# Surrogate-model predictions

[ML-r2SCAN+rVV10 with HSE06 band edges] GeO2(110) (rutile structure) covered by Ag(001): n-SBH = 0.4 eV